Estimates for ideal, clean interfaces

compound & functional & work of separation [J/m²] \\
\hline
P63/mmc Hf(10-10) on P4/mbm Hf3Ge2(111) & ML-predicted r2SCAN+rVV10 & 3.85 \\